Task: estimate the ML-r2SCAN+rVV10 with HSE06 band edges result for hexagonal ScAl3C3 (10-14) with a rhombohedral GeSb2Te4 (0001) overlayer, coincidence cell 2.
Answer: valence-band offset (film minus the substrate) 0.20 eV

Task: estimate the ML-DFT (r2SCAN) result for amorphous SiO2/HfO2 with an oxide layer of Ce, at 3.6×10¹⁴ cations/cm² (remark: a learned potential made the glass; this method failed a lab check; the HfO2 is largely crystalline).
Answer: Vt shift -0.486 V

Q: What does ML-DFT (r2SCAN) give for the (001) surface of W8AgC4 [C2/m]?
A: The surface energy per unit area is 1.91 J/m².

Task: estimate the ML-r2SCAN with HSE06 band edges result for the point defect S_O in TeO2 [P41212] (at the defect's most favorable μ limit) (remark: further charges may be stable).
Answer: formation energy with the Fermi level at midgap 2.03 eV

Task: estimate the ML-DFT (r2SCAN) result for the (110) face of Fe3Ga [Fm-3m].
Answer: meta-GGA (r2SCAN) adsorption energy for *N -1.00 eV

Task: estimate the ML-r2SCAN on a learned potential's paths result for Zr migration by the interstitial mechanism in ZrBe4C3 [R-3m] (path: the easiest).
Answer: diffusion energy barrier 1.72 eV

Q: What does ML-r2SCAN+rVV10 give for amorphous As55Te45 (remark: a learned potential made the glass)?
A: The formation energy E_f is 0.13 eV per atom.

Q: What does ML-r2SCAN+rVV10 with HSE06 band edges give for trirutile MgTa2O6 (101) with a cubic CdS (111)A overlayer?
A: The valence-band offset (film minus the substrate) is 1.72 eV.

Q: What does ML-r2SCAN+rVV10 give for a single Al ↔ Ga site swap in Ga7AlAs8 [F-43m] (charge: 0)?
A: The formation energy of a pair of neighbouring anti-site defects is -0.05 eV.

Q: What does ML-r2SCAN+rVV10 give for hexagonal LaGa2 (10-12) grown on cubic GaAs (100), coincidence cell 2 (remark: this method failed a lab check)?
A: The ideal work of separation (W_sep) is 2.15 J/m².

Task: estimate the ML-DD-r2SCANH with spin-orbit coupling result for Cd4ZnTe2Se3 [R3m].
Answer: predicted Eg 1.17 eV

Q: What does ML-DFT (r2SCAN) give for amorphous Hf80Si20 oxynitride with 22% N (remark: a learned potential made the glass)?
A: The ε(0) is 17.7.

Q: What does ML-DFT (r2SCAN) give for TaIrBe4 [F-43m]?
A: The ΔEf is -0.52 eV per atom.

Q: What does ML-DFT (r2SCAN) give for Mn2Co2NiSb2 [Pmn21]?
A: The plasma frequency ωp is 3.58 eV.

Task: estimate the ML-DFT (r2SCAN) result for SrMg9In3 [P-1].
Answer: plasma frequency ωp 4.42 eV

Q: What does ML-DFT (r2SCAN) give for Zn2MnSe3 [P63/mmc]?
A: The ΔEf is -0.83 eV per atom.

Task: estimate the ML-hybrid DFT (HSE06) result for K5In5Te6O22 [Pmmn].
Answer: predicted Eg 3.97 eV

Q: What does ML-r2SCAN with HSE06 band edges give for Br on O's site in CaAlSiO4F [C2/c] (remark: further charges may be stable)?
A: The (−1/0) level relative to the valence band maximum is 5.75 eV.

Q: What does ML-DFT (r2SCAN) give for Ta4GaB4 [C2/m]?
A: The compression modulus is 265 GPa.

Task: estimate the ML-DFT (r2SCAN) result for Pd and Mn on each other's sites in MnPd3 [I4/mmm] (charge: 0).
Answer: formation energy of a pair of neighbouring anti-site defects 0.27 eV

Q: What does ML-DFT (r2SCAN) give for CaGe(BO3)2 [R-3]?
A: The compression modulus is 143 GPa.

Task: estimate the ML model of the study of adsorption in HSE06+D4 (starting from r2SCAN's structures) result for the (110) face of GaZn [Pm-3m].
Answer: adsorption energy E_ads of CO calculated using HSE06 with the D4 dispersion correction -0.30 eV

Task: estimate the ML-DD-RSH-CAM result for the point defect Se_Mo in Mo2SeS3 [Pm] (remark: further charges may be stable).
Answer: (−1/0) level relative to the valence band maximum 0.67 eV

Task: estimate the ML-r2SCAN+rVV10 result for Rb2TlCl3 [Immm] (remark: without LO-TO splitting).
Answer: top zone-centre optical mode 161 cm^-1

Task: estimate the ML-hybrid DFT (HSE06) result for the (010) face of double perovskite NaNd2IrO6 (from the bulk band edges) (remark: 4f levels left out).
Answer: ionisation energy 5.50 eV

Task: estimate the ML-DFT (r2SCAN) result for YTa2H4 [Fm-3m].
Answer: plasma frequency ωp 4.75 eV

Q: What does ML-DFT (r2SCAN) give for amorphous Sc0.43Si0.42Al0.08Ti0.07O1.745 (remark: a learned potential made the glass)?
A: The predicted band gap including tail states is 3.56 eV.

Task: estimate the ML-DFT (r2SCAN) result for Cs3Zn2PaO6 [P-3m1].
Answer: electron band mass 0.98 mₑ

Q: What does ML-DFT (r2SCAN) give for Ru2ZrIr [P4/mmm]?
A: The plasma frequency ωp is 6.91 eV.

Task: estimate the ML-r2SCAN and r2SCAN+rVV10 result for AgAlTeS [I212121].
Answer: optical dielectric constant 6.51

Task: estimate the ML-HSE06, on the structure from r2SCAN+U result for CdMnTi2O6 [R3].
Answer: optical dielectric constant 4.96

Q: What does ML-r2SCAN+rVV10 give for amorphous Hf0.37Zr0.24Mg0.21Al0.18O1.7 (remark: a learned potential made the glass)?
A: The density is 6.46 g cm⁻³.